Surrogate-model predictions

- CuAu(001)/Ti3InN(111): ML-estimated r²SCAN+rVV10 work per unit area to separate the interface into two free surfaces 3.42 J m⁻²
- Y3Ge5(010)/NiSi2(110): ML-estimated r²SCAN+rVV10 work per unit area to separate the interface into two free surfaces 1.68 J m⁻²
- Mg2Si(110)/PdS(101): ML-estimated r²SCAN+rVV10 work per unit area to separate the interface into two free surfaces 1.85 J m⁻²
- Sr(111)/Ta-terminated ε-Fe2N-type Ta2N(0001): ML-estimated r²SCAN+rVV10 (remark: this method has passed no lab check, and failed one on pairs that react) reversible work per unit area to separate the interface into two free surfaces 2.3 J m⁻²
- Cr3C2(001)/SrIn2P2(0001): ML-estimated r²SCAN+rVV10 (remark: this method failed a lab check: work of separation) work per unit area to separate the interface into two free surfaces 2.34 J m⁻²
- Ni3Ge(100)/HfRu(110): ML-estimated r²SCAN+rVV10 work per unit area to separate the interface into two free surfaces 5.03 J m⁻²
- P42/mnm IrO2(101) on Pnma GdAlO3(110): ML-estimated r²SCAN+rVV10 (remark: this method failed a lab check: work of separation) work per unit area to separate the interface into two free surfaces 2.36 J m⁻²
- HgIn(01-12)/ScRh3(111): ML-estimated r²SCAN+rVV10 work per unit area to separate the interface into two free surfaces 2.65 J m⁻²
- Pbcn Mo2C(111) on I4/mmm VNi3(001): ML-estimated r²SCAN+rVV10 work per unit area to separate the interface into two free surfaces 4.85 J m⁻²
- C2/m Nb6C5(11-1) on Fm-3m TiC(100): ML-estimated r²SCAN+rVV10 work per unit area to separate the interface into two free surfaces 3.04 J m⁻²
- P6/mmm YCu5(10-10) on Pnma BaCu2S2(100): ML-estimated r²SCAN+rVV10 (remark: this method failed a lab check: work of separation) work per unit area to separate the interface into two free surfaces 2.92 J m⁻²
- Nb3Si2(110)/HfSi2(010): ML-estimated r²SCAN+rVV10 work per unit area to separate the interface into two free surfaces 4.01 J m⁻²
- hexagonal C(0001)/Pt6Si5(001): ML-estimated r²SCAN+rVV10 work per unit area to separate the interface into two free surfaces 0.44 J m⁻²
- NiB(111)/Pt2Si(101): ML-estimated r²SCAN+rVV10 work per unit area to separate the interface into two free surfaces 2.62 J m⁻²
- Pt2B(0001)/Xe(110): ML-estimated r²SCAN+rVV10 (remark: this method failed a lab check: work of separation) work per unit area to separate the interface into two free surfaces 0.34 J m⁻²
- P4/nmm BiOI(001) on Fm-3m LaP(100): ML-estimated r²SCAN+rVV10 work per unit area to separate the interface into two free surfaces 0.38 J m⁻²
- Nb3Ge(100)/ZrRu(100): ML-estimated r²SCAN+rVV10 work per unit area to separate the interface into two free surfaces 5.08 J m⁻²
- CoAl(110)/B-terminated aluminium diboride-type MgB2(10−14): ML-estimated r²SCAN+rVV10 (remark: this method has passed no lab check, and failed one on pairs that react) reversible work per unit area to separate the interface into two free surfaces 2.52 J m⁻²
- Ag2BaSnSe4(010)/GaAs(111)A: ML-estimated r²SCAN+rVV10 work per unit area to separate the interface into two free surfaces 0.97 J m⁻²
- I4/mmm MoSi2(101) on I4/mcm Zr2Ni(211): ML-estimated r²SCAN+rVV10 work per unit area to separate the interface into two free surfaces 4.1 J m⁻²
- TiN(100)/Mg(10-10): ML-estimated r²SCAN+rVV10 work per unit area to separate the interface into two free surfaces 1.12 J m⁻²
- Ir3Si(110)/Ba3GeO(010): ML-estimated r²SCAN+rVV10 (remark: this method failed a lab check: work of separation) work per unit area to separate the interface into two free surfaces 2.15 J m⁻²
- Pm-3m TbMg(110) on P4/mmm TiAlN2(001) [rock salt (100)]: ML-estimated r²SCAN+rVV10 work per unit area to separate the interface into two free surfaces 2.06 J m⁻²
- Ba2Nb5O9(001)/NdCd(100): ML-estimated r²SCAN+rVV10 work per unit area to separate the interface into two free surfaces 1.93 J m⁻²